## Mg₂Au₂Sn (space group P1)
ML-DFT (r2SCAN) results
C_abs/V of a small sphere in water (700–1350 nm): 3.08 μm²/μm³

## Ba2Cd2P3 (space group C2/m), at 300 K
ML-r2SCAN+rVV10 results
polycrystalline lattice thermal conductivity (100 nm grain size): 1.31 W m-1 K-1

## Na₄Ge₉O₂₀ (space group C2)
ML-r2SCAN + spin-orbit coupling results
band gap Eg including spin-orbit coupling (r2SCAN): 3.60 eV

## Ca5Zn3Si2Pt7 (space group I4/mmm)
ML-DFT (r2SCAN) results
interband imaginary permittivity ε″ at 0.5 eV: 58